Rough figures, taken from calculations and perturbed at random

β-Ga2O3, K on interstitial sites [+1] by approximate r2SCAN → hopping barrier for long-range diffusion (along [0 1 0]) 0.5 eV
wurtzite AlN in P63mc, H_i-N_i complex by approximate HSE06 → +1/0 level, VBM-referenced 1.88 eV
polar orthorhombic HfO2 in Pca21, N-on-O substitution adjacent to Ti occupying one Hf site by approximate HSE06 → binding energy (positive if they attract) (N_O(-1) + Ti_Hf(-2) → N_O–Ti_Hf(-3)) -0.66 eV
zircon (ZrSiO4), Al_Si-H_i complex by approximate HSE06 → binding energy evaluated at the valence band's top 0.02 eV
zinc-blende GaAs, As_Ga-C_As complex by approximate HSE06 → binding energy (positive if they attract) (Fermi level at mid-gap) 0.16 eV
crystalline InGaZnO4, with Ga and Zn ordered in rows, one N atom in place of a host O atom and the N-on-O substitution on neighbouring sites by approximate HSE06 (remark: N_O–N_O(+3) may not be converged; the host may rearrange around N_O(+3); N_O(+3) may not be converged) → energy released by the reaction N_O(0) + N_O(+3) → N_O–N_O(+3) 3.26 eV
α-Al2O3, interstitially diffusing Ni, q = +2, unpaired electrons: 2 by approximate r2SCAN (remark: By the program's test, r2SCAN's top is a crossing of two electronic states, and not a smooth saddle) → activation energy for migration (in all three dimensions) 3.6 eV
anatase TiO2 in I41/amd, Nb_Ti-Y_Ti complex by approximate HSE06 → binding energy when E_F lies at the conduction band's bottom 0.16 eV
Ir in Fm-3m, Al(Ir) diffusing via V(Ir), fcc by approximate r2SCAN → migration enthalpy (in all three dimensions) 2.28 eV
alpha-quartz SiO2 in P3221, nearest-neighbour pair of As on the Si sublattice and a single B atom replacing Si by approximate HSE06 (remark: the host may rearrange around As_Si–B_Si(-2)) → 0/-2 ionization level above the VBM 5.12 eV
3C-SiC in F-43m, empty Si lattice site with the P_Si substitutional defect as its nearest neighbour by approximate HSE06 (remark: P_Si–v_Si can rearrange into a lower defect) → transition level for 0/-1 relative to the VBM 1.76 eV
Hf0.5Zr0.5O2 in hafnia's polar orthorhombic form, with Hf and Zr in alternate (001) planes, nearest-neighbor pair of a Ta_Hf substitution and N in place of one O atom by approximate HSE06 (remark: the host may rearrange around N_O–Ta_Hf(+6); N_O–Ta_Hf(+6) may not be converged) → ε(+6/+4) measured down from the conduction band edge 4.03 eV